Predictions of a model fitted to DFT for known or invented materials.

Compound & Space group & Functional & Interband ε2 (2 eV) \\
\hline
Ba$_2$PdAu$_2$ & Fm$\bar{3}$m, #225 & ML-r2SCAN meta-GGA & 10 \\
Ba2ZnV3Sn4 & P-4m2 & ML-r2SCAN meta-GGA & 16 \\
YHf$_3$In$_{16}$Au$_2$ & P3m1, #156 & ML-r2SCAN meta-GGA & 29 \\
Sc$_4$SnAs$_2$Se & Immm, #71 & ML-r²SCAN+rVV10 & 13 \\
Sr$_2$PdGa$_8$ & Pnna, #52 & ML-r2SCAN meta-GGA & 25 \\
YZr3Pb2 & C2/m & ML-r2SCAN meta-GGA & 19 \\
Ca3Ga & I4/mmm & ML-r2SCAN meta-GGA & 8 \\
La$_2$Ni$_3$Ge$_5$ & Ibam, #72 & ML-r2SCAN meta-GGA & 18 \\
Pd8S & I4/mmm & ML-r2SCAN meta-GGA & 20 \\
Al$_{12}$AgGePd$_2$ & Immm, #71 & ML-r2SCAN meta-GGA & 32 \\
BaSc$_2$Zn$_4$Ga & R$\bar{3}$m, #166 & ML-r2SCAN meta-GGA & 21 \\
V$_5$CoGe$_2$ & I4/mmm, #139 & ML-r2SCAN meta-GGA & 28 \\